All values below are estimates from a machine-learned model of what the named method would give, not calculations or measurements. Some random noise has been added.

If ML-HSE06 hybrid DFT is used for the CV cluster in elemental silicon with interstitial sulfur attached, the resulting interstitial binding energy (relative to the existing neutral cluster and a distant neutral interstitial, positive if bound) is about 5.6 eV.
As for the CoAl(110)/baddeleyite-type ZrO2(-111) junction incorporating nitrogen at an areal density of 9.8 nm^-2 (remark: not checked against measurements), the film-substrate work of separation (including relaxation, with the impurity remaining on the surface where it is more stable) with ML-r2SCAN meta-GGA comes out at 1.6 J/m2.
For the relaxed work of separation (cost per unit area of detaching the film, with the impurity on the more favourable face) of the interface between Au(111) and BaWO4(001) containing 11.6 atoms/nm² of fluorine (remark: this method failed a lab check: a work of adhesion's change between two substrates), ML-r²SCAN+rVV10 yields 0.77 J/m2.
In the case of Cu on Ge's site next to interstitial F in zinc-blende SiGe (F-43m, an ordered alloy), the binding energy of the complex (neutral pair from neutral constituents, positive = bound) from ML-HSE06 hybrid DFT is about 1.41 eV.
This section concerns the Tl(0001)-on-α-cristobalite-type SiO2(001) interface carrying fluorine at an areal density of 8.3 nm^-2 (remark: not checked against measurements), whose work of separation after relaxation in ML-r2SCAN meta-GGA is 1.6 J/m2.
Using ML-HSE06 hybrid DFT, we find that the attachment energy (one extra neutral interstitial joining a neutral cluster, positive if bound) for interstitial platinum attached to the dopant-decorated vacancy Sb2V in α-germanium is 3.1 eV.
